Estimates, from a fitted model

> what's the room-temperature ML-estimated total thermal conductivity of EuBr₃?
0.67 W/(m K)
pretty sure the ML-estimated bulk modulus of Mg₀.₂₉Fe₀.₇₁Cr₂O₄ [Fd3̄m] is 177 GPa